Machine-learning estimates, not calculations

formula	theory	remark	work of separation [J m⁻²]
RuAl (100) [Pm$\bar{3}$m] grown on B$_6$As (10$\bar{1}$1) [R$\bar{3}$m]	ML-predicted r2SCAN+rVV10	this method failed a lab check: work of separation	4.3
Fm-3m Au(111) on P6222 TaGe2(0001)	ML-predicted r2SCAN+rVV10	-	2.3
P21/m ZrSe3(001) on Pmc21 AlInN2(100) [wurtzite (11-20)]	ML-predicted r2SCAN+rVV10	-	0.5
ZrSi (010) [Cmcm] grown on TlBiS$_2$ (10$\bar{1}$4) [R$\bar{3}$m]	ML-predicted r2SCAN+rVV10	this method failed a lab check: work of separation	1
Co (0001) [P6$_3$/mmc] grown on CuS (0001) [P6$_3$/mmc]	ML-predicted r2SCAN+rVV10	-	2.7
Tm (0001) [P6$_3$/mmc] grown on Ta$_4$AlC$_3$ (0001) [P6$_3$/mmc]	ML-predicted r2SCAN+rVV10	-	3.5
Pm-3m PrB6(111) on I41/amd Sn(101)	ML-predicted r2SCAN+rVV10	-	1
P21/c NdSe2(100) on Fm-3m Li2O(111)	ML-predicted r2SCAN+rVV10	-	0.4
YCo$_5$ (11$\bar{2}$1) [P6/mmm] grown on KErTe$_2$ (10$\bar{1}$4) [R$\bar{3}$m]	ML-predicted r2SCAN+rVV10	this method failed a lab check: work of separation	1.7
Pm-3m PrMg(111) on Im-3m Fe(100)	ML-predicted r2SCAN+rVV10	-	2.9
LiTl (110) [Pm$\bar{3}$m] grown on Bi$_2$MgO$_6$ (110) [P4$_2$/mnm]	ML-predicted r2SCAN+rVV10	this method failed a lab check: work of separation	3.6
Pt3Sn(111) on NaCl(110) (rock salt structure)	ML-predicted r2SCAN+rVV10	this method failed a lab check: a work of adhesion's change between two substrates	0.5